A fitted model's guesses for materials that may not exist

crystal & symmetry & case & theory & formation energy [eV] \\
\hline
CaMnZn2Sn4Te8 & No. 164 & V_Te×, Te-rich growth conditions & ML-r2SCAN+rVV10 & 2.5 \\
lead molybdate & No. 88 & V_Pb×, Pb-rich growth conditions & ML-r2SCAN & 5.8 \\
RbSbSiO5 & No. 33 & V_O×, O-rich growth conditions & ML-r2SCAN & 3.7 \\
BaThS3 & No. 61 & V_S×, S-rich growth conditions & ML-r2SCAN+rVV10 & 4.5 \\
CsFe4S8 & No. 1 & V_Fe×, Fe-rich growth conditions & ML-r2SCAN & 1.7 \\
La6Ge2VS14 & No. 143 & v_S×, S-rich growth conditions & ML-r2SCAN & 2.2 \\
LiHf2N3 & No. 164 & V_N×, N-rich growth conditions & ML-r2SCAN & 4.1 \\
LiTa2AgSb4 & No. 125 & V_Sb×, Sb-rich growth conditions & ML-r2SCAN+rVV10 & 1.7 \\
Lu3GaN2 & P63/mmc & neutral N vacancy, N-rich & ML-r2SCAN & 4.8 \\
SiNb3N6 & No. 11 & V_N×, N-rich growth conditions & ML-r2SCAN & 1.1 \\
PaZrC2 & No. 166 & V_C×, C-rich growth conditions & ML-r2SCAN & 1.6 \\
double perovskite LiLa2OsO6 & - & V_O×, O-rich growth conditions & ML-r2SCAN+U & 4.8 \\
Al9Ga2Sn & P4/mmm & neutral Ga vacancy, Ga-rich & ML-r2SCAN & 0.4 \\
Sr2GeO3 & P-3m1 & neutral O vacancy, O-rich & ML-r2SCAN+U & 5.0 \\
LaNb3O9 & No. 11 & V_O×, O-rich growth conditions & ML-r2SCAN & 5.0 \\
Sr2NbN3 & No. 15 & V_N×, N-rich growth conditions & ML-r2SCAN & 3.5 \\